In₃TaBr₇ [Cm] by ML-r2SCAN+rVV10 => CBM effective mass 3.4 m_e
Zr3Zn3Fe3S8O4 [P212121] by ML-r2SCAN+U => CBM effective mass 6.6 m_e
CsCuFe2Se4 [P2] by ML-r2SCAN, without spin-orbit coupling, over all directions => CBM effective mass 5.1 m_e
Ba₆Ca₃U₉InN₂₅ [R3m] by ML-r2SCAN => CBM effective mass 12.1 m_e
O₆H₁₇SiN₃S₃ [P-1] by ML-r2SCAN+rVV10 => CBM effective mass 0.73 m_e
ordered Ba₀.₂₅Sr₀.₇₅O [Pm-3m] by ML-r2SCAN+rVV10 => CBM effective mass 0.52 m_e
lithium bismuthate (LiBiO₃) [R-3] by ML-r2SCAN, without spin-orbit coupling, over all directions => CBM effective mass 0.43 m_e
HfSnS4 [C2/m] by ML-r2SCAN+rVV10 => CBM effective mass 0.44 m_e
Ba₃Sn₂Sb₆Se₁₂O₂ [P2₁2₁2], carriers: electrons by ML-HSE06 with spin-orbit coupling where it matters, over all directions => CBM effective mass 0.39 m_e
Hf₃Cd₂Se₉S₃I₄Br₃ [P1] by ML-r2SCAN+rVV10 => CBM effective mass 7.7 m_e
TlCrH₄ [C2/c] by ML-r2SCAN => CBM effective mass 0.84 m_e
SmY₇In₈S₁₆ [Pm] by ML-r2SCAN+rVV10 => CBM effective mass 0.73 m_e
C₆H₈O₁₀ [P2₁/c] by ML-r2SCAN+rVV10 => CBM effective mass 5.2 m_e
Ti₂Bi₂BrClO₆ [P-1] by ML-r2SCAN, without spin-orbit coupling, over all directions => CBM effective mass 1.33 m_e
K₈I₃Br₄Cl [P1] by ML-r2SCAN+rVV10 => CBM effective mass 0.39 m_e
BaLa₂GeN₄ [P2/c] by ML-r2SCAN => CBM effective mass 0.82 m_e